# Learned estimates of DFT results for known or invented materials

Calculations on Sm2MgIr2 (Immm) with ML-DFT-r2SCAN yield a compression modulus of 105 GPa.
Calculations on Cu2MoO3 (P3) with ML-DFT-HSE06 yield an estimated VBM–CBM gap of 0.04 eV.
Calculations on dilute-limit Zn incorporation in Ca (Fm-3m) with ML-DFT-r2SCAN yield a dissolution energy from the elemental solute of 0.21 eV.
With ML-DFT-r2SCAN, we obtain for GdPdSbO6 (P312) a shear modulus of elasticity of 67 GPa.
Calculations on glassy Sn–Zn–Zr–O (24.5 at.% Sn, 11.5 at.% Zn, 1.1 at.% Zr and 62.8 at.% O) with ML-DFT-r2SCAN (remark: a learned potential made the glass) yield an ε(0) of 14.9.
Calculations on Cs2Na2Cu2TaVTe8 (P2) with ML-r2SCAN+rVV10 yield a κ_L (avg., isotopically pure, 300 K, r2SCAN-BTE) of 0.37 W m⁻¹ K⁻¹.
Calculations on amorphous Al47B34Si19 oxynitride with 33% N with ML-r2SCAN+rVV10 (remark: a learned potential made the glass) yield an elastic modulus (E) of 133 GPa.
With an ML model of a learned potential, we obtain for glassy GeAsSbSe (atomic ratio Ge:As:Sb:Se = 51:12:21:16) a ρ of 5.15 g/cc.
Calculations on amorphous SiO2/HfO2 with an oxide layer of 75% Li and 25% Tb with ML-DFT-r2SCAN (remark: a learned potential made the glass; this method failed a lab check; the HfO2 is largely crystalline) yield a gate threshold voltage shift of -0.766 V.
With ML-RPBE, we obtain for the (112) facet of Ca8Rh2Au (Cm) a S adsorption energy (RPBE) of -2.78 eV.
With ML-DFT-r2SCAN, we obtain for Sn6Ge6Sb7TeS (Pm) a compression modulus of 33.8 GPa.
With ML-DFT-r2SCAN, we obtain for the amorphous SiO2/HfO2 interface modified by an oxide layer of 75 at.% Ta and 25 at.% Dy on a cation basis (remark: a learned potential made the glass; this method failed a lab check; the HfO2 is largely crystalline) a gate threshold voltage shift of -0.148 V.